formula	space group	system	functional	result
Rb4NaTlNi2Te5	P1	temperature: 300 K	ML-r²SCAN	isotopically pure κph 0.3 W/m-K
LaMgZnNbN4	I-4	temperature: 300 K	ML-r²SCAN	isotopically pure κph 6 W/m-K
MgZnSi2P4	I-4	-	ML-r²SCAN	lattice contribution to the thermal conductivity at 300 K (directional average, single isotope per element, r2SCAN + BTE) 21 W/m-K
K3CaZn3BiF14	C2/m	temperature: 300 K	ML-r²SCAN	isotopically pure κph 1.2 W/m-K